compound & symmetry & system & theory & remark & result \\
\hline
Cu₃NiTe₄ & Amm2, #38 & - & ML-r²SCAN & - & shear elastic modulus 15.4 GPa \\
Y₃InO₆ & Ia3̄, #206 & O vacancy defect & ML-HSE & further charges may be stable & ε(0/-1) − Ev 4.15 eV \\